A fitted model's guesses for possibly hypothetical materials (not simulated directly):

Crystal; Functional; Specific interface energy γi [J/m²]
Sm on c-BN(001); ML-DFT (r2SCAN); 1.49
Nb3In on Ga2AsSb(001); ML-DFT (r2SCAN); 0.41
Zr5Si3 on β-Ga2O3(-201); ML-DFT (r2SCAN); -2.82
Os on SiGe(001); ML-DFT (r2SCAN); 1.31
Ru2Si on InP(001); ML-DFT (r2SCAN); 0.71
CuAl2 on GaN(10-10); ML-DFT (r2SCAN); -0.04
Hf2Cu on BP(001); ML-DFT (r2SCAN); 0.50
Ta5As4 on 3C-SiC(110); ML-DFT (r2SCAN); 2.44
Ca5Au2 on Si(001), with segregated Sn; ML-DFT (r2SCAN); -0.17
WB on In2AsP(110); ML-DFT (r2SCAN); 1.77
CrB on InAlP2(001); ML-DFT (r2SCAN); 1.90
Ni4B3 on ZnO(000-1); ML-DFT (r2SCAN); 1.25
VPt3 on O-terminated diamond(111); ML-DFT (r2SCAN); -2.94
Ti3AlC2 on GaAs(001); ML-DFT (r2SCAN); -0.79
ScPt on β-Ga2O3(-201); ML-DFT (r2SCAN); -3.09
YCo5 on GaP(001); ML-DFT (r2SCAN); 0.03
PtGe2 on GaSb(001); ML-DFT (r2SCAN); 0.50
Gd5Si3 on AlGaN2(000-1); ML-DFT (r2SCAN); 0.18
TiAl2 on 6H-SiC(0001); ML-DFT (r2SCAN); 1.60
Mg2Cu on InGaP2(110); ML-DFT (r2SCAN); 0.09
Mg3La on AlGaN2(0001); ML-DFT (r2SCAN); 0.14
ZrZn on AlAs(001); ML-DFT (r2SCAN); 0.26
LaPd5 on H-terminated diamond(001); ML-DFT (r2SCAN); 1.11
Y3Ge5 on F-terminated diamond(001); ML-DFT (r2SCAN); -3.10